We used a machine-learned model to estimate what the named method would give for every value below; these are not calculations or measurements. Some random noise has been added.

Estimated HSE06 | the Mn_Ge substitutional defect and S at a site normally held by Ge side by side in SiGe, ordered as zinc blende (the real alloy is random) | binding energy (energy released when two neutral defects form a neutral pair) | about 2.3 eV
Question: For substitutional Ni on the Si site immediately neighbouring an extra Ni atom between lattice sites in SiGe, ordered as zinc blende (the real alloy is random), what is the binding energy (drop in energy from two distant neutral defects to one neutral pair) in estimated HSE06? Answer: 1.5 eV.
Note that the estimated HSE06 neutral binding energy (referenced to the two isolated neutral defects, positive if pairing is favoured) for one Sc atom in an interstitial position directly beside an interstitial Zr atom in zinc-blende BAs is about 1.9 eV.
With estimated HSE06, the neutral binding energy (referenced to the two isolated neutral defects, positive if pairing is favoured) for a single P atom replacing S paired with an added Fe atom on top of the layer at nearest-neighbour distance in monolayer WS2 is about 2.4 eV.
Density functional theory with estimated r2SCAN puts the dopant segregation energy (best interface site relative to the semiconductor interior, negative if the interface is preferred) for the Bi_Si substitutional defect in the interfacial region of YGe (CrB type)/Si(001) (remark: an idealized interface) at -1.4 eV.
